amorphous Si60H40 oxynitride with 40% N by ML-r2SCAN meta-GGA (remark: a learned potential made the glass) → static dielectric constant 5.36
amorphous Co50Hf39Zn11 oxide by ML-r2SCAN meta-GGA (remark: a learned potential made the glass) → static dielectric constant 16.7
a-NbTaSiPbOx (Nb:Ta:Si:Pb = 39:29:27:5) by ML-r2SCAN meta-GGA (remark: a learned potential made the glass) → static dielectric constant 14.2
amorphous hafnium lutetium silicon tantalum oxide (Lu/(Hf+Lu+Si+Ta) = 0.05, Si/(Hf+Lu+Si+Ta) = 0.03, Ta/(Hf+Lu+Si+Ta) = 0.03) by ML-r2SCAN meta-GGA (remark: a learned potential made the glass) → static dielectric constant 18.5
a-InSnZrAlOx (In:Sn:Zr:Al = 66:20:9:5) by ML-r2SCAN meta-GGA (remark: a learned potential made the glass) → static dielectric constant 16.3
a-TiSiNbOx (Ti:Si:Nb = 49:26:25) by ML-r2SCAN meta-GGA (remark: a learned potential made the glass) → static dielectric constant 16.5
a-SiBaMgLaOx (Si:Ba:Mg:La = 68:18:10:4) by ML-r2SCAN meta-GGA (remark: a learned potential made the glass) → static dielectric constant 7.44
a-Ge–Si–As–Se (28 at.% Ge, 19 at.% Si, 9 at.% As and 44 at.% Se) by ML-r2SCAN meta-GGA (remark: a learned potential made the glass) → static dielectric constant 12.7
amorphous B37Si37P19Li7 oxide by ML-r2SCAN meta-GGA (remark: a learned potential made the glass) → static dielectric constant 4.10
a-SiAlWOx (Si:Al:W = 75:19:6) by ML-r2SCAN meta-GGA (remark: a learned potential made the glass) → static dielectric constant 4.41
a-Ga–Al–Te (28 at.% Ga, 14 at.% Al and 58 at.% Te) by ML-r2SCAN meta-GGA (remark: a learned potential made the glass) → static dielectric constant 14.3
a-LaSiZnOx (La:Si:Zn = 56:40:4) by ML-r2SCAN meta-GGA (remark: a learned potential made the glass) → static dielectric constant 16.0